# Neural-network predictions for known or invented materials

CeNd2Pt4 (P42/mnm) was studied in ML-r²SCAN, where its bulk modulus B equals 107 GPa.

TlPaO3 (#227) was studied in ML-r²SCAN, where its low-frequency dielectric constant equals 37.4.

Within ML-r²SCAN, the YSn3/3C-SiC (100) contact is found to have an interfacial energy σ of 1.56 J/m2.

Te0.68Ge0.22Sb0.1 glass was studied in ML-r2SCAN+D3 (remark: a learned potential made the glass), where its energy of formation equals 0.05 eV per atom.

Within ML-r²SCAN, the MgAg/ZnO (0001) contact is found to have an interfacial energy σ of -2.84 J/m2.

Within ML-r2SCAN+rVV10, a film of Ir (001) on Al-terminated Ta2AlC (0001) (remark: this method failed a lab check) is found to have an ideal work of separation (W_sep) of 5.64 J/m2.

Na2ZnSiS4 (#7) was studied in ML-r²SCAN, where its r2SCAN high-frequency relative permittivity equals 3.97.

Zn2SnSiSb4 (I-4) was studied in ML-r²SCAN, where its r2SCAN high-frequency relative permittivity equals 15.6.

PtMgIrGa (#194) was studied in ML-HSE, where its predicted band gap equals 0.00 eV.

The (10-13) facet of MnPt3Sn4 (#164) was studied in ML-RPBE, where its CO adsorption energy (RPBE) equals -0.74 eV.

Within ML-HSE, HfTe5Pb4S (Iba2) is found to have a predicted band gap of 1.09 eV.

Within ML-r2SCAN+rVV10 with HSE06 band edges, ZrN (100)/RbHgF3 (100) (remark: this method failed a lab check) is found to have a Schottky barrier height for electrons of -0.15 eV.

Te0.47Se0.41Ge0.12 glass was studied in an ML model of a learned potential, where its dens. equals 4.90 g/cm^3.

Within ML-r²SCAN, a solid solution of iron in copper at a temperature of 600 K is found to have a ΔG_seg at grain boundaries of -0.15 eV.

Within ML-r2SCAN+U+rVV10 and HSE06, CoP2O3Br2 (#2) is found to have an ε_inf of 3.34.

A neutral Sb monovacancy (V_Sb) in ScSb3Te6 (#160) (antimony-rich environment) was studied in ML-r²SCAN, where its defect formation energy equals 0.93 eV.